Values estimated by a neural network for known or invented materials (not calculations).

Zr2MnPdBi2 (space group C2) by ML-r²SCAN -> largest ωLO among the polar modes 233 cm^-1
monoclinic Cd2MnTa2O8 (110) (space group C2/c), from the bulk band edges by ML-HSE -> conduction band minimum below the vacuum level 2.29 eV
hexagonal RaY14Si7 (space group P63mc) by ML-r²SCAN -> heat of formation with spin-orbit effects included -0.62 eV/atom
monoclinic Ca3As3N7 (space group P2/c) by ML-r²SCAN -> m_pol (holes) 4.1 mₑ